Estimated by a model fitted to DFT

Within ML-predicted r2SCAN+rVV10, I41/amd GdVO4(100) on P63/mmc GaS(0001) is found to have an interface separation energy of 0.33 J m⁻².